Learned estimates of DFT results for known or invented materials (not simulated directly).

amorphous C83B17 oxynitride with 25% N by ML-r2SCAN+rVV10 (remark: a learned potential made the glass) → density 3.08 g/cc
amorphous In54Zn37Mg9 oxide by ML-r2SCAN+rVV10 (remark: a learned potential made the glass) → density 6.23 g/cc
amorphous Si45Co26B16Al13 oxynitride with 50% N by ML-r2SCAN+rVV10 (remark: a learned potential made the glass) → density 3.21 g/cc
amorphous As19In14Se25Sr42 by ML-r2SCAN+rVV10 (remark: a learned potential made the glass) → density 4.77 g/cc